Estimates, from a fitted model

Columns: ML-estimated electron affinity [eV]; ML-estimated maximum zone-centre phonon frequency [cm⁻¹]
Sr4Mg6TiN8: 0.58 672
H5HgCBr3N2 [Pm-3m]: 3.26 3127
Ba2SrSb2: 2.11 128
KLiFeBr$_{4}$: 3.03 291
FeS6H6C4: 3.79 2797
Ca$_{2}$Li$_{2}$Be$_{2}$Si$_{2}$N$_{6}$: 0.22 1044
Ge0.95Se0.92S0.08: 4.10 272
Sr$_{0.1}$In$_{0.9}$CuSe$_{2}$: 4.44 222
Ru$_{0.9}$Rh$_{0.1}$S$_{1.92}$ [Pa$\bar{3}$]: 4.61 457
SnH$_{5}$SN$_{2}$Cl$_{3}$: 3.73 2675
Rb$_{3}$Na$_{6}$As$_{3}$PbS$_{13}$: 2.95 432
Ga$_{4}$Te$_{9}$S$_{6}$: 4.24 323
RbCdAl3H3N3: 1.85 1728
NaLi$_{2}$Sb: 2.27 317
NaMg$_{3}$Cl$_{7}$: 1.85 369
Rb$_{2}$BaSe$_{2}$: 0.82 127
CsK2P: 0.87 164
RbTl$_{2}$Cl$_{7}$: 4.56 324
Ga$_{0.99}$B$_{0.01}$As: 4.20 353
Sr$_{3}$Mn$_{2}$Te$_{7}$: 4.18 196
I2O7: 6.25 910
InIO: 4.19 573
Rb$_{3}$Ti$_{3}$Se$_{11}$: 3.06 342
BaCu$_{2}$SnS$_{3.6}$Se$_{0.4}$: 3.48 371
CoPS2: 4.35 479
HfAg$_{2}$S$_{4}$Pb: 3.81 330
La$_{0.9}$Nd$_{0.1}$CuS$_{2}$: 3.09 320
RhBr3: 5.13 247
TiH$_{6}$CNF$_{3}$: 3.11 2970
Al$_{0.25}$Ga$_{0.75}$P: 3.83 432
Cs3P [Fm-3m]: 0.53 153
Hg$_{0.75}$Cd$_{0.25}$Se: 4.81 185